Machine-learning estimates, not calculations

{"formula": "VB2(10-12) (P6/mmm)/Co(10-10) (P63/mmc) interface", "xc": "surrogate r²SCAN+rVV10", "work of separation per unit area [J m-2]": 4.05}
{"formula": "Pnnm In4Se3(010) on Pnma LaAsTe(001)", "xc": "surrogate r²SCAN+rVV10", "work of separation per unit area [J m-2]": 0.43}
{"formula": "I41/amd Sn(100) on Pmn21 AgCd2GaS4(100)", "xc": "surrogate r²SCAN+rVV10", "remark": "this method failed a lab check: work of separation", "work of separation per unit area [J m-2]": 0.65}
{"formula": "Tb2O2Te(102) (I4/mmm)/CaZn2P2(10-11) (P-3m1) interface", "xc": "surrogate r²SCAN+rVV10", "work of separation per unit area [J m-2]": 0.91}
{"formula": "Fd-3m Bi2Ir2O7(111) on Pm-3m MgAu(111)", "xc": "surrogate r²SCAN+rVV10", "work of separation per unit area [J m-2]": 2.45}
{"formula": "WSi2(001) (I4/mmm)/BaSi2O5(100) (Pnma) interface", "xc": "surrogate r²SCAN+rVV10", "remark": "this method failed a lab check: work of separation", "work of separation per unit area [J m-2]": 0.29}
{"formula": "TbMg(110) (Pm-3m)/PtGe2(101) (Pnnm) interface", "xc": "surrogate r²SCAN+rVV10", "work of separation per unit area [J m-2]": 2.66}
{"formula": "CdS(110) (F-43m)/Sc4C3(110) (I-43d) interface", "xc": "surrogate r²SCAN+rVV10", "work of separation per unit area [J m-2]": 1.97}
{"formula": "Fm-3m Al(111) on Cmcm SrSn(010)", "xc": "surrogate r²SCAN+rVV10", "work of separation per unit area [J m-2]": 0.93}
{"formula": "PbZrO3(001) (Pbam)/Mg2NF(001) (I41/amd) interface", "xc": "surrogate r²SCAN+rVV10", "work of separation per unit area [J m-2]": 2.59}
{"formula": "Y3Ge5(010) (Fdd2)/CaS(100) (Fm-3m) interface", "xc": "surrogate r²SCAN+rVV10", "remark": "this method failed a lab check: work of separation", "work of separation per unit area [J m-2]": 0.58}
{"formula": "Ni(111) (Fm-3m)/Ca2Ge(001) (Pnma) interface", "xc": "surrogate r²SCAN+rVV10", "remark": "this method failed a lab check: work of separation", "work of separation per unit area [J m-2]": 2.19}
{"formula": "ZrNi3(0001) (P63/mmc)/TiW(111) (Fd-3m) [bcc (111)] interface", "xc": "surrogate r²SCAN+rVV10", "work of separation per unit area [J m-2]": 4.06}
{"formula": "FeAl6(100) (Cmcm)/CsH(100) (Fm-3m) interface", "xc": "surrogate r²SCAN+rVV10", "remark": "this method failed a lab check: work of separation", "work of separation per unit area [J m-2]": 0.64}
{"formula": "PbClF(001) (P4/nmm)/RuAl2(001) (Fddd) interface", "xc": "surrogate r²SCAN+rVV10", "work of separation per unit area [J m-2]": 0.52}
{"formula": "P6/mmm TaB2(0001) on P63/mmc Nd(0001)", "xc": "surrogate r²SCAN+rVV10", "work of separation per unit area [J m-2]": 4.18}
{"formula": "LaRu2(100) (Fd-3m)/TiW(111) (Fd-3m) [bcc (111)] interface", "xc": "surrogate r²SCAN+rVV10", "work of separation per unit area [J m-2]": 4.7}
{"formula": "I4/mmm Pt2Si(112) on Cmcm InVO4(001)", "xc": "surrogate r²SCAN+rVV10", "remark": "this method failed a lab check: work of separation", "work of separation per unit area [J m-2]": 1.93}
{"formula": "ZrPtGe(100) (Pnma)/Co2MnGe(100) (Fm-3m) interface", "xc": "surrogate r²SCAN+rVV10", "work of separation per unit area [J m-2]": 4.51}
{"formula": "Ni2Si(001) (Pnma)/Zn2SnO4(100) (Imma) [spinel (110)] interface", "xc": "surrogate r²SCAN+rVV10", "remark": "this method failed a lab check: work of separation", "work of separation per unit area [J m-2]": 2.11}
{"formula": "Im-3m Nb(110) on P4/mmm Ba2Nb5O9(001)", "xc": "surrogate r²SCAN+rVV10", "work of separation per unit area [J m-2]": 2.24}
{"formula": "Fm-3m LuN(100) on Fm-3m Rb2PtCl6(100)", "xc": "surrogate r²SCAN+rVV10", "work of separation per unit area [J m-2]": 0.27}
{"formula": "MnAl(001) (P4/mmm)/IrGe4(10-11) (P3121) interface", "xc": "surrogate r²SCAN+rVV10", "work of separation per unit area [J m-2]": 2.78}
{"formula": "Au(001) coating on Al-terminated LiAlO2(101)", "xc": "surrogate r²SCAN+rVV10", "remark": "this method failed a lab check: a work of adhesion's change between two substrates", "interface separation energy [J m-2]": 0.94}
{"formula": "Ir(111) coating on N-terminated MoN(11−20)", "xc": "surrogate r²SCAN+rVV10", "remark": "this method has passed no lab check, and failed one on pairs that react", "interface separation energy [J m-2]": 2.62}
{"formula": "Fd-3m Bi2Ru2O7(110) on P2/c ScNbO4(110)", "xc": "surrogate r²SCAN+rVV10", "remark": "this method failed a lab check: work of separation", "work of separation per unit area [J m-2]": 2.29}
{"formula": "SrBi2Ta2O9(100) (Cmc21)/WO3(001) (P4/nmm) interface", "xc": "surrogate r²SCAN+rVV10", "work of separation per unit area [J m-2]": 1.05}
{"formula": "Fm-3m Co2MnGa(110) on R-3m LaCuO2(01-12)", "xc": "surrogate r²SCAN+rVV10", "remark": "this method failed a lab check: work of separation", "work of separation per unit area [J m-2]": 1.48}
{"formula": "Ba3MgNb2O9(11-20) (P-3m1)/Bi2MgO6(110) (P42/mnm) interface", "xc": "surrogate r²SCAN+rVV10", "work of separation per unit area [J m-2]": 1.78}
{"formula": "Cu(111) coating on Mo2C(110)", "xc": "surrogate r²SCAN+rVV10", "remark": "this method has passed no lab check, and failed one on pairs that react", "interface separation energy [J m-2]": 3.34}
{"formula": "V3Ge(111) (Pm-3n)/YB6(111) (Pm-3m) interface", "xc": "surrogate r²SCAN+rVV10", "work of separation per unit area [J m-2]": 3.3}
{"formula": "NaCl(100) (Fm-3m)/PbCl2(100) (Pnma) interface", "xc": "surrogate r²SCAN+rVV10", "work of separation per unit area [J m-2]": 0.19}